SrCaP2 (P-62m), Se_P center, in the growth that favours it most by ML-r2SCAN+rVV10 with HSE06 band edges (remark: further charges may be stable) => formation energy with Fermi level at valence band top (charge 0) 1.48 eV
Y3Pd4Ge2Sn2 (Immm) by ML-DFT-r2SCAN => resistivity times mean free path along best axis 16.2 ×10⁻¹⁶ Ω m²
MnGeS3 (R-3), at 300 K by ML-r2SCAN+rVV10 => median free path (heat carriers) 51 nm
SrMgAgSn2 (Cmm2) by ML-DFT-r2SCAN => colour CIELAB (L*) 75.4
Ag3Ga3SiSe8 (P-4) by ML-DFT-r2SCAN => electron mass (in the ab plane) 0.161 m_e
LaSe2 (Immm) by ML-r2SCAN+rVV10 => estimated least direct gap with spin-orbit coupling 0.81 eV
BaF2 (111) [Fm-3m]/Ta3N5 (110) [Cmcm] heterojunction by ML-r2SCAN+rVV10 with HSE06 band edges => conduction offset (film less substrate) 2.17 eV
La5Cr2Hf2Sb2O3Br (P4/nmm) by ML-r2SCAN+rVV10 => size of the spin polarisation at Fermi level 1.3 %
Ta2Co2Si (Cmmm) by ML-DFT-r2SCAN => elastic constant (C13) 166 GPa
YMgCu10 (Pmmm) by ML-DFT-r2SCAN => states at the Fermi level 0.404 per eV per atom
Zr3Pt2Au3 (P-62m) by ML-DFT-r2SCAN => width of hyperbolic range 0.000 eV
CuMnZnO4 (Imma) by ML-PBEsol+U => reflectance below the gap 0.214
BaPt2Ga5 (C2/m) by ML-DFT-r2SCAN => resistivity times mean free path along worst axis 27.2 ×10⁻¹⁶ Ω m²
C10H17Y3O5 (P-1) by ML-r2SCAN+rVV10 shifted to the HSE06 gap => birefringence at long wavelengths 0.056
MnAuP (P-62m) by ML-DFT-r2SCAN => reflectance (450 nm) 49.7 %
NaZnBiSb (I4/mmm) by ML-DFT-r2SCAN => absorption of a small sphere in water (700 to 1350 nm) 6.81 μm²/μm³
Ba3Au2Ge2 (Immm) by ML-DFT-r2SCAN => interband ε2 (5 eV) 6.22
Ca4InHgGe8Pt6 (R3m) by ML-DFT-r2SCAN => absorption of a small sphere in water (400 to 700 nm) 21.5 μm²/μm³
Tl2Cu6Ag2I9Br (P63/m) by ML-r2SCAN+SOC => conduction spin splitting coefficient α 0.0000 eV Å
U9C2As4 (P-3c1) by ML-DFT-r2SCAN => magnetisation 0.135 T
ZrGe (110) [Pnma]/Ca3SnO (100) [Pm-3m] by ML-r2SCAN+rVV10 with HSE06 band edges (remark: this method failed a lab check) => hole barrier -0.40 eV
Ca3SiAg2MoPd2 (Cmmm) by ML-DFT-r2SCAN => lowest plasmon 11.1 eV
Zn2MnTeO6 (C2/c) by ML-r2SCAN+U => largest spin moment within a sphere 4.16 μB
TaFeRuGa (F-43m) by ML-DFT-r2SCAN => largest longitudinal d 1.0 pC/N